# Learned estimates of DFT results for known or invented materials (not calculations)

Calculations on amorphous scandium-silicon-phosphorus (52 at.% Sc, 28 at.% Si and 20 at.% P) with ML-DFT (r2SCAN) (remark: a learned potential made the glass) yield a dens. of 3.43 g/cc. With ML-DFT (r2SCAN), we obtain for BaGe(PO4)2 (space group P-1) (remark: without LO-TO splitting) a highest optical phonon frequency at Γ of 1200 cm-1. With ML-DFT (r2SCAN), we obtain for iron-titanium-boron glass (50 at.% Fe, 28 at.% Ti and 22 at.% B) (remark: a learned potential made the glass; the modulus is about 15% above a fully relaxed glass's) a Young's modulus of 159 GPa. With ML-HSE06 with spin–orbit coupling, we obtain for Zn0.125Cd0.875Se/Zn0.375Cd0.625Se on Zn0.625Cd0.375Se(001) (remark: this method failed a lab check) a CBO (Zn0.375Cd0.625Se − Zn0.125Cd0.875Se) of 0.17 eV. Calculations on Ag2CdSiTe2Se2 (11-1) (space group C2) with ML-r²SCAN+rVV10 yield a surface energy γ of 0.41 J m-2. Calculations on O replacing As in Ag3AsSe4 (space group Pmn21) (at the allowed chemical potentials that minimize its formation energy) with ML-r²SCAN+rVV10 with HSE06 band edges (remark: further charges may be stable) yield a defect formation energy at mid-gap of 2.06 eV. With ML-r²SCAN+rVV10, we obtain for C2H5KN3O3PW2 (space group P-1) a bulk modulus B of 27.4 GPa. With ML-DFT (r2SCAN), we obtain for a neutral O vacancy in Nd2Hf2Ge8MoO26 (space group I41/acd) (O-rich) a defect formation enthalpy ΔHf of 3.60 eV. With ML-DFT (r2SCAN), we obtain for I in Ni at 750 K a segregation free energy at grain boundaries (ΔF_seg) of -1.31 eV. Calculations on Cs3Bi2TaV2O12 (space group Cc) with ML-G0W0 with spin-orbit coupling yield an estimated electronic band gap of 4.98 eV. Calculations on HfRuPtZn (space group F-43m) with ML-DFT (r2SCAN) yield an ωp of 2.25 eV. With an ML model of a learned potential, we obtain for amorphous As29Ga10Se61 a dens. of 4.37 g/cc. Calculations on Tb3CuSiS7 (space group P63) with ML-DFT (r2SCAN) yield a G of 39.3 GPa. With ML-r²SCAN+rVV10 with HSE06 band edges, we obtain for LaPd3 (110) deposited on Ag2SiO3 (001) (remark: this method failed a lab check) an n-type Schottky barrier of 0.37 eV. Calculations on the TiC (100)/monolayer MoSi2N4 junction with ML-r²SCAN+rVV10 with HSE06 band edges (remark: this method failed a lab check) yield an n-type Schottky barrier of 0.77 eV. With ML-DFT (r2SCAN), we obtain for the neutral N vacancy in Ra3ZnON2 (space group P4/mmm) (N-rich) a defect formation enthalpy ΔHf of 0.91 eV. Calculations on Ru2Si on CdTe(001) with ML-DFT (r2SCAN) yield an energy per unit interface area of 1.30 J m-2. With ML-DFT (r2SCAN), we obtain for Sc5Sn2Si2 (021) (space group Cmce) a work function Φ of 3.91 eV. With ML-r²SCAN with HSE06 band edges, we obtain for N on Te's site in Cu2CdGeTe2S2 (space group C2) (in the growth that favours it most) (remark: further charges may be stable) a defect formation energy at mid-gap of 2.74 eV. Calculations on YScCo2Se2O3 (space group P21) with ML-DFT (r2SCAN) yield a conduction-band effective mass of 8.6 m_0. Calculations on Y5Ga6Au3 (space group Cmcm) with ML-DFT (r2SCAN) yield an estimated electronic band gap of 0.00 eV. Calculations on Sc3ZrSn2C2 (space group P3m1) with ML-DFT (r2SCAN) yield a bulk modulus B of 109 GPa. With ML-r²SCAN on a learned potential's paths, we obtain for Pt migration by the interstitial mechanism in Pt8Ge2B (space group C2/m) (path: the easiest) an E_mig of 0.69 eV. Calculations on Mg4RhCu (space group P-6m2) with ML-DFT (r2SCAN) yield a formation energy from the elements of -0.21 eV/atom. With ML-DFT (r2SCAN), we obtain for the CaGe2/AlP (110) metal-semiconductor junction an energy per unit interface area of 0.16 J m-2. With ML-DFT (r2SCAN), we obtain for Dy2CoCu2 (space group P4/mbm) a formation energy from the elements of -0.15 eV/atom. Calculations on amorphous Hf25.6Ba5.3Zr4.2O64.9 with ML-r²SCAN+rVV10 (remark: a learned potential made the glass) yield a Young's modulus of 117 GPa. Calculations on Ca2GaNbO6 (space group C2/m) with ML-DFT (r2SCAN) yield an electronic dielectric constant of 4.45. Calculations on MgPd6Tl (110) (space group Fm-3m) with ML-DFT (r2SCAN) yield a surface energy γ of 1.38 J m-2. Calculations on PrMn4B4 (space group P42/n) with ML-DFT (r2SCAN) yield a bulk modulus B of 141 GPa. Calculations on amorphous Ta19.4Si12.9O54.9N12.9 with ML-DFT (r2SCAN) (remark: a learned potential made the glass) yield a formation energy per atom (ΔEf) of -2.50 eV/atom. With ML-DFT (r2SCAN), we obtain for MnFeRu4SSb (space group P4/mmm) a bulk modulus B of 218 GPa.